Output of a DFT surrogate for known or invented materials (not first-principles results):

Q: What does ML-r2SCAN give for tetragonal La5Rh2Sb [I4/mcm]?
A: The rigidity modulus is 15 GPa.

Task: estimate the ML-r2SCAN result for trigonal Ti18P9C3O8 [P-3m1].
Answer: E_f -1.9 eV per atom

Task: estimate the ML-r2SCAN+rVV10 result for P4/mmm NbIr(101) on Pm-3m HoRh(110) (remark: this method failed a lab check).
Answer: ideal work of separation 3.7 J m-2

Task: estimate the ML-HSE06 result for AgZrPuO6 [C2/c].
Answer: estimated energy band gap 2.0 eV